Surrogate-model predictions

Formula; System; Method; Remark; Transition level ε(−1/0) measured from the VBM [eV]
CuAu-type InGaAs2; silver-copper pair (Ag_In–Cu_i), atomically ordered alloy; estimated DFT-HSE06; shallow levels aren't counted; 0.11
cubic zinc telluride; cadmium-vacancy pair (Cd_Zn–V_Zn); ML-DFT-HSE06; shallow levels aren't counted; 0.36